Formula & Symmetry & Method & Elastic constant (C13) [GPa] \\
\hline
Hf$_{22}$H$_{26}$Cd$_{2}$N$_{8}$O$_{18}$ & P$\bar{1}$ & ML-r2SCAN+rVV10 & 73 \\